Estimates, from a fitted model

Columns: ML-estimated static relative permittivity; ML-estimated fundamental gap [eV]
NdBSO₆ = 9.2 6.85
InPtSe₂ = 16.1 0.83
ZrTaBiO₆ = 76 3.24
LiTi₂YO₆ = 41.9 3.71
La2Ti2GeO9 = 31.8 3.57
Ba₂YbTa₀.₈Nb₀.₂Ce₀.₀₁₈O₆.₀₃₆ = 31.8 3.99
KEu(SO4)2 = 8.1 2.90
YSiO3 = 9.9 6.36
In₂Pt₂O₇ = 13.6 1.81
YbH₂CO₂ = 9.3 3.19
SrHf₀.₁Ti₀.₉O₃ = 273 3.25
Ca₃NiSn₃Sb₄O₂₀ = 11.2 3.29
Sr3MoO6 = 21.1 2.84
SrSn(GeO₃)₃ = 8.7 4.64
SbS = 61 1.29
Hg₀.₂Zn₀.₈S = 9.8 2.49